Throughout this document, values are a machine-learned model's estimates of what the named functional would produce, not calculations or measurements. Some random noise has been added.

As for the Se-on-Ge substitution in the interfacial region of NbPd3/Ge(001) (remark: an idealized interface), the interfacial segregation energy (energy at the preferred interface site, taking the semiconductor interior as zero) with ML-predicted r2SCAN comes out at -1.43 eV.
In the ML-predicted HSE06 description of one Pd atom in place of a host Al atom and Sb at a site normally held by Al in adjacent positions in the θ-Al2O3 lattice, the binding energy (neutral pair relative to its separate neutral parts, positive if bound) is 2.0 eV.
Our ML-predicted r2SCAN+rVV10 estimate of the film-substrate work of separation (including relaxation, with the impurity remaining on the surface where it is more stable) for La(111) on anti-rutile-type Ti2N(101) with F at a dose of 8.8e14 cm^-2 between them (remark: this method has passed no lab check, and failed one on pairs that react) is 1.6 J/m2.
ML-predicted r2SCAN | Zn substituting for Ge at the interface that Ge(001) forms with Mg (remark: an idealized interface) | interfacial dopant segregation energy | -0.60 eV
Property: relaxed separation work; system: the Fe(110)/Sn-ended Zr2SnC(0001) (211 MAX structure) stack with 5.8 atoms/nm² of F between the layers (remark: not checked against measurements); ML-predicted r2SCAN value: about 1.2 J/m².
The predicted interfacial work of separation (both surfaces relaxed, impurity retained by the one that binds it more strongly) for Ag(001) on SrMoO3(110) (cubic perovskite structure) with 0.19 ML of H between them (remark: not checked against measurements), using ML-predicted r2SCAN, is about 0.41 J/m².
With exchange and correlation described by ML-predicted r2SCAN, the relaxed work of separation for In(101) on YF3(111) (β-YF3 structure) with Cl at 2/3 monolayer coverage where the two meet (remark: not checked against measurements) is about 0.38 J/m2.
The ML-predicted r2SCAN prediction for the segregation energy (minimum dopant energy over interface sites minus its energy within the semiconductor) of one Ni atom in an interstitial position at the plane of contact between Ir and Si(110) (remark: an idealized interface) is -1.9 eV.
For a layer of Ca(111) on a substrate of Al-ended V2AlC(0001) (211 MAX structure) with S at a dose of 3.2e14 cm^-2 sandwiched between them (remark: this method has passed no lab check, and failed one on pairs that react), the relaxed work of separation (impurity left on the energetically preferred surface) expected from ML-predicted r2SCAN+rVV10 is 1.92 J/m2.
The ML-predicted HSE06 functional places the binding energy (cost of moving the two defects far apart, all species neutral) for one Si atom in place of a host P atom in the first coordination shell of a vacant Ga site in GaP at about 1.5 eV.
The ML-predicted r2SCAN data give the relaxed separation work for Hf(0001) on Hf-ended aluminium diboride-type HfB2(0001) with H at 6.7 atoms per nm² where the two meet (remark: not checked against measurements) as 3.18 J/m2.
Method: ML-predicted HSE06; property: neutral-pair binding energy (positive when the pair is more stable than its separate neutral parts); structure: the Be_Al substitutional defect in the first coordination shell of substitutional Sb on the Al site in AlN; value: 4.9 eV.
In the ML-predicted HSE06 description of a single Co adatom and Cu on the Mo sublattice side by side in monolayer MoS2, the pair binding energy (neutral charge states, negative if unbound) is 3.3 eV.
The ML-predicted r2SCAN+rVV10 functional places the relaxed separation work for the interface between Ta(110) and scheelite-type LiYF4(101) containing a sheet density of 1.3e15 H atoms per cm² (remark: this method failed a lab check: a work of adhesion's change between two substrates) at about 0.44 J/m2.
